Estimates for ideal, clean interfaces

Al3Sc(111) deposited on ZrSiO4(101) (zircon structure) / estimated r2SCAN+rVV10 (remark: this method failed a lab check: a work of adhesion's change between two substrates) / work of separation: 1.3 J/m²
NiSi(001) grown on Ti6Ge5(010) / estimated r2SCAN+rVV10 / work of separation: 3.1 J/m²
Mo(110) deposited on Mo2N(100) (anti-anatase structure) / estimated r2SCAN+rVV10 (remark: this method has passed no lab check, and failed one on pairs that react) / work of separation: 4.4 J/m²
TaN(10-10) (P-6m2) grown on Na2Se(111) / estimated r2SCAN+rVV10 (remark: this method failed a lab check: work of separation) / work of separation: 0.4 J/m²
Pd(111) deposited on Ta-terminated Ta2N(0001) (ε-Fe2N structure) / estimated r2SCAN+rVV10 (remark: this method has passed no lab check, and failed one on pairs that react) / work of separation: 5.6 J/m²
C2/c BiO2(111) on Pnma YCuS2(100) / estimated r2SCAN+rVV10 / work of separation: 1.7 J/m²
P-6m2 MoC(10-10) on I4/mmm NbPd3(001) / estimated r2SCAN+rVV10 / work of separation: 5.3 J/m²
GeS(001) grown on triclinic HfZrO4(001) [baddeleyite (001)] / estimated r2SCAN+rVV10 / work of separation: 0.6 J/m²
Pb(110) grown on AlN(10-10) / estimated r2SCAN+rVV10 (remark: this method failed a lab check: work of separation) / work of separation: 1.1 J/m²
ZnAl2O4(100) grown on NaLuS2(10-14) / estimated r2SCAN+rVV10 / work of separation: 1.6 J/m²
VP(10-10) grown on Ge(100) / estimated r2SCAN+rVV10 (remark: this method failed a lab check: work of separation) / work of separation: 1.8 J/m²
TaS3(10-2) grown on TiC(100) / estimated r2SCAN+rVV10 / work of separation: 0.5 J/m²